Calculated results with some random noise added

approximate r2SCAN meta-GGA run on polar orthorhombic HfO₂, migration of the Nb_Hf–V_Hf pair, q=-3 (remark: The r2SCAN search in the smaller supercell gave a path whose top lies 0.3 eV above this path's highest saddle in that same cell) finished: migration energy along [0 0 1] = 2.51 eV
approximate r2SCAN meta-GGA run on GaN (space group P63mc), Cr migration by the interstitial mechanism, wurtzite, charge +3, unpaired electrons: 3 finished: migration barrier within the (0 0 1) plane = 1.69 eV
approximate r2SCAN meta-GGA run on zincblende GaP, migration of the Sc_Ga–V_Ga pair, q=-3 finished: energy barrier for three-dimensional migration = 2.17 eV
approximate r2SCAN meta-GGA run on zincblende ZnTe, Snᵢ migration, q=0 finished: energy barrier for three-dimensional migration = 0.21 eV
approximate r2SCAN meta-GGA run on hexagonal BN, Znᵢ migration, q=+2 finished: migration barrier within the (0 0 1) plane = 0.02 eV
approximate HSE06 hybrid DFT run on ordered zincblende In₀.₅Ga₀.₅As, Naᵢ migration, q=+1 finished: migration barrier within the (0 0 1) plane = 0.37 eV
approximate HSE06 hybrid DFT run on ordered zincblende Si₀.₅Ge₀.₅, Brᵢ migration, q=+1 (remark: At the highest saddle the closed shell isn't the lowest electronic state) finished: energy barrier for three-dimensional migration = 1.72 eV
approximate r2SCAN meta-GGA run on rhombohedral LaAlO₃, Clᵢ migration, q=-1 (remark: The lowest form's or the saddle's largest moves, in the smaller cell and then in HSE06, add up to over 0.8 Å, so HSE06's value is less sure) finished: energy barrier for three-dimensional migration = 1.4 eV
approximate HSE06 hybrid DFT run on SiC (space group P63mc), Pt migration by the interstitial mechanism, 4H, charge 0 finished: migration barrier within the (0 0 1) plane = 0.99 eV
approximate r2SCAN meta-GGA run on ZnO (space group P63mc), Cu migration by the interstitial mechanism, wurtzite, charge +1 finished: migration barrier within the (0 0 1) plane = 0.25 eV
approximate r2SCAN meta-GGA run on zincblende GaSb, Ruᵢ migration, q=0, unpaired electrons: 2 (remark: The search reached its limit of time before it had tried every likely hop, so a lower path is likelier than usual) finished: energy barrier for three-dimensional migration = 0.39 eV
approximate r2SCAN meta-GGA run on TiO2 (space group I41/amd), Ge migration by the vacancy mechanism, anatase, on Ti's site, paired with a vacancy of Ti, charge -4 (remark: The r2SCAN search in 96 sites also met a path whose top is at only about 2.0 eV) finished: migration barrier within the (1 0 -1) plane = 2.13 eV
approximate HSE06 hybrid DFT run on rhombohedral LiTaO₃, Sbᵢ migration, q=+3 finished: migration barrier within the (0 0 1) plane = 4.4 eV
approximate r2SCAN meta-GGA run on zincblende ZnSe, migration of the Cl_Se–V_Se pair, q=+1 finished: energy barrier for three-dimensional migration = 2.07 eV
approximate r2SCAN meta-GGA run on La2O3 (space group P-3m1), Cr migration by the interstitial mechanism, hexagonal, charge +3, unpaired electrons: 3 (remark: The lowest form's or the saddle's largest moves, in the smaller cell and then in HSE06, add up to over 0.8 Å, so HSE06's value is less sure) finished: migration barrier within the (0 0 1) plane = 1.52 eV
approximate HSE06 hybrid DFT run on SnO2 (space group P42/mnm), F migration by the vacancy mechanism, rutile, on O's site, paired with a vacancy of O, charge +1 (remark: The lowest form has the vacancy as far from the guest as the definition allows, so they may repel, and be kept together only by the definition; In r2SCAN, at the highest saddle, a mostly filled level lies 0.13 eV above the host's conduction edge, so with that method's gap the defect may not hold this charge there) finished: energy barrier for three-dimensional migration = 2.63 eV
approximate r2SCAN meta-GGA run on YF3 (space group Pnma), Li migration by the interstitial mechanism, orthorhombic, charge +1 finished: migration energy along [0 1 0] = 1.44 eV
approximate r2SCAN meta-GGA run on wurtzite AlN, Snᵢ migration, q=+4 (remark: r2SCAN's barrier changed by -0.40 eV from the smaller supercell to the larger, so it may not be converged in the cell's size; In r2SCAN a form with the displaced host atom further from the guest, or the host further rearranged, lies up to 0.5 eV below the lowest compact form) finished: migration barrier within the (0 0 1) plane = 2.9 eV
approximate HSE06 hybrid DFT run on diamond-cubic Ge, Naᵢ migration, q=+1 finished: energy barrier for three-dimensional migration = 0.82 eV
approximate HSE06 hybrid DFT run on rocksalt MgO, Fᵢ migration, q=-1 finished: energy barrier for three-dimensional migration = 0.54 eV
approximate r2SCAN meta-GGA run on corundum Al₂O₃, Gaᵢ migration, q=+1 finished: energy barrier for three-dimensional migration = 1.84 eV
approximate r2SCAN meta-GGA run on tetragonal ZrO₂, migration of the Al_Zr–V_Zr pair, q=-5 (remark: The guest and the vacancy have formal charges of one sign, so they may repel, and be kept together only by the definition; With this defect the whole of the smaller supercell can distort from the tetragonal structure, and fall in r2SCAN by 0.8 eV; The lowest form's or the saddle's largest moves, in the smaller cell and then in HSE06, add up to over 0.8 Å, so HSE06's value is less sure) finished: migration energy along [0 0 1] = 2.57 eV
approximate r2SCAN meta-GGA run on C (space group Fd-3m), As migration by the vacancy mechanism, diamond-cubic, on C's site, paired with a vacancy of C, charge -1 (remark: r2SCAN's barrier changed by -0.77 eV from the smaller supercell to the larger, so it may not be converged in the cell's size) finished: energy barrier for three-dimensional migration = 8.47 eV